Estimates only: a machine-learned model predicted what each named method would give, and no value below is a calculation or measurement. Some random noise has been added.

The short answer is that the ML-predicted r2SCAN impurity-modified work of separation for the Cu(111)/LaGaO3(100) (orthorhombic perovskite structure) junction incorporating S at a dose of 1.2e15 cm^-2 (remark: not checked against measurements) is about 0.17 J/m2.
For a film of Cr(110) on Ti-ended Ti5Si3(0001) (Mn5Si3 structure) with an amount of H equivalent to 0.77 ML at the interface (remark: this method has passed no lab check, and failed one on pairs that react), ML-predicted r2SCAN+rVV10 gives the relaxed interfacial work of separation as 2.0 J/m².
This section concerns the Tl(0001)/ZrO2(-111) (baddeleyite structure) interface after the addition of C at a dose of 1.3e15 cm^-2 (remark: not checked against measurements), whose separation energy per unit area (after relaxation, impurity kept on the side that minimizes the energy) in ML-predicted r2SCAN is 0.08 J/m².
For the Bi(0001)/monoclinic tungsten trioxide-type WO3(-101) boundary decorated with an amount of S equivalent to 2.67 ML (remark: not checked against measurements), we find the ML-predicted r2SCAN relaxed separation energy per unit area to be 0.2 J/m².
Turning to the CuZn(110)/Ni2Si(210) (Co2Si structure) interface with 1.2e15 atoms/cm² of S (remark: not checked against measurements), the ML-predicted r2SCAN impurity-modified work of separation amounts to 1.17 J/m2.
The relaxed separation energy per unit area that ML-predicted r2SCAN+rVV10 assigns to a layer of Cu(111) on a substrate of Al-ended 211 MAX-type Nb2AlC(0001) with 10.7 F atoms per square nanometre sandwiched between them (remark: this method has passed no lab check, and failed one on pairs that react) is about 0.6 J/m2.
Within ML-predicted r2SCAN, the relaxed work of separation (cost per unit area of detaching the film, with the impurity on the more favourable face) for Bi(0001) on ruthenium diboride-type OsB2(110) with 0.57 ML of Si between them (remark: not checked against measurements) comes to 0.5 J/m².
Here the relaxed separation work for BaSO4(100) (baryte structure) covered first with B at an areal density of 4.3 nm^-2 and then with Au(111) (remark: this method failed a lab check: a work of adhesion's change between two substrates) is given by ML-predicted r2SCAN+rVV10 as 0.6 J/m2.
